Values estimated by a neural network for possibly hypothetical materials (not first-principles results)

Pd₅Rh₃La₂ (space group #72), neutral Pd monovacancy (V_Pd), at the Pd-rich extreme
functional: ML-r2SCAN meta-GGA
formation energy before geometry optimization: 1.21 eV

CoTe₂Se₅ (space group #2)
functional: ML-r²SCAN+rVV10
Fermi-level spin polarization magnitude: 3.6 %